Properties predicted by machine learning for possibly hypothetical materials (not simulated directly).

ML-HSE06 + spin-orbit coupling predicts that the InAs₁₋ₓSbₓ (x = 0.125)/Hg₀.₁₈₇₅Zn₀.₄₃₇₅Mg₀.₃₇₅Se heterojunction (substrate: InP(001)) (remark: this method failed a lab check) has a conduction-band edge of Hg₀.₁₈₇₅Zn₀.₄₃₇₅Mg₀.₃₇₅Se above that of InAs₀.₈₇₅Sb₀.₁₂₅ of 0.6 eV.
ML-HSE06 + spin-orbit coupling predicts that Cd0.5Mg0.5S0.625Te0.375/In0.4375Ga0.5625As on GaSb(001) (remark: this method failed a lab check) has a conduction-band edge of In₀.₄₃₇₅Ga₀.₅₆₂₅As above that of Cd₀.₅Mg₀.₅S₀.₆₂₅Te₀.₃₇₅ of -0.8 eV.
ML-HSE06 + spin-orbit coupling predicts that the In₀.₈₇₅Ga₀.₁₂₅As₀.₈₁₂₅P₀.₁₈₇₅/InₓAl₁₋ₓSb (x = 0.3125) heterojunction (substrate: AlSb(001)) (remark: this method failed a lab check) has a conduction-band edge of In₀.₃₁₂₅Al₀.₆₈₇₅Sb above that of In₀.₈₇₅Ga₀.₁₂₅As₀.₈₁₂₅P₀.₁₈₇₅ of 1.4 eV.
ML-HSE06 + spin-orbit coupling predicts that the GaAs₁₋ₓSbₓ (x = 0.5)/InₓAl₁₋ₓP (x = 0.3125) heterojunction (substrate: In₀.₀₅Ga₀.₉₅As(001)) (remark: this method failed a lab check) has a conduction-band edge of In₀.₃₁₂₅Al₀.₆₈₇₅P above that of GaAs₀.₅Sb₀.₅ of -0.2 eV.
ML-HSE06 + spin-orbit coupling gives the In₀.₅Ga₀.₅As₀.₅₆₂₅P₀.₄₃₇₅/ZnSe₁₋ₓTeₓ (x = 0.375) heterojunction (substrate: Al₀.₃₇₅Ga₀.₆₂₅P(001)) (remark: this method failed a lab check) a conduction-band edge of ZnSe₀.₆₂₅Te₀.₃₇₅ above that of In₀.₅Ga₀.₅As₀.₅₆₂₅P₀.₄₃₇₅ of 0.3 eV.
ML-HSE06 + spin-orbit coupling gives the ZnₓCd₁₋ₓTe (x = 0.3125)/ZnₓCd₁₋ₓTe (x = 0.8125) heterojunction (substrate: MgTe(001)) (remark: this method failed a lab check) a conduction-band edge of Zn₀.₈₁₂₅Cd₀.₁₈₇₅Te above that of Zn₀.₃₁₂₅Cd₀.₆₈₇₅Te of 0.2 eV.
ML-HSE06 + spin-orbit coupling predicts that the In₀.₅Al₀.₃₁₂₅Ga₀.₁₈₇₅As/InP heterojunction (substrate: GaAs(001)) (remark: this method failed a lab check) has a conduction-band edge of InP above that of In₀.₅Al₀.₃₁₂₅Ga₀.₁₈₇₅As of -0.1 eV.
ML-HSE06 + spin-orbit coupling predicts that the CdS₁₋ₓTeₓ (x = 0.625)/HgₓCd₁₋ₓTe (x = 0.5) heterojunction (substrate: Zn₀.₃₇₅Cd₀.₆₂₅Te(001)) (remark: this method failed a lab check) has a conduction-band edge of Hg₀.₅Cd₀.₅Te above that of CdS₀.₃₇₅Te₀.₆₂₅ of -0.3 eV.
ML-HSE06 + spin-orbit coupling gives Mg0.25Zn0.75O/Al0.3125Ga0.6875N on Al0.5Ga0.5N(10−10) (remark: this method failed a lab check) a conduction-band edge of Al₀.₃₁₂₅Ga₀.₆₈₇₅N above that of Mg₀.₂₅Zn₀.₇₅O of 0.4 eV.
ML-HSE06 + spin-orbit coupling gives the Ge/ZnₓCd₁₋ₓSe (x = 0.9375) heterojunction (substrate: Zn₀.₂₅Cd₀.₇₅Se(001)) (remark: this method failed a lab check) a conduction-band edge of Zn₀.₉₃₇₅Cd₀.₀₆₂₅Se above that of Ge of 0.4 eV.
ML-HSE06 + spin-orbit coupling gives the GaSb/Al₀.₉₃₇₅Ga₀.₀₆₂₅As₀.₈₇₅P₀.₁₂₅ heterojunction (substrate: GaSb(001)) (remark: this method failed a lab check) a conduction-band edge of Al₀.₉₃₇₅Ga₀.₀₆₂₅As₀.₈₇₅P₀.₁₂₅ above that of GaSb of -0.2 eV.
ML-HSE06 + spin-orbit coupling gives the InₓAl₁₋ₓAs (x = 0.4375)/GaₓAl₁₋ₓP (x = 0.75) heterojunction (substrate: GaP₀.₃₁₂₅Sb₀.₆₈₇₅(001)) (remark: this method failed a lab check) a conduction-band edge of Ga₀.₇₅Al₀.₂₅P above that of In₀.₄₃₇₅Al₀.₅₆₂₅As of -0.3 eV.